{"formula": "Mg4Mn7Ge21Se32", "sg": "C2/c", "xc": "ML-r²SCAN", "direction-averaged coefficient of linear thermal expansion (CLTE) at 300 K [ppm/K]": 13}
{"formula": "RhIn2PS2", "sg": "I-4m2", "xc": "ML-r2SCAN+rVV10, quasi-harmonic to first order", "mean linear thermal expansion coefficient at 300 K from r2SCAN [ppm/K]": 6}
{"formula": "zirconium iron gold nitride (Zr2Fe6AuN4)", "sg": "C2/m", "xc": "ML-r2SCAN, quasi-harmonic to first order", "mean linear thermal expansion coefficient at 300 K from r2SCAN [ppm/K]": 9}
{"formula": "Ta3Ru2Ga6 intermetallic", "sg": "Pmmn", "xc": "ML-r2SCAN, quasi-harmonic to first order", "mean linear thermal expansion coefficient at 300 K from r2SCAN [ppm/K]": 9}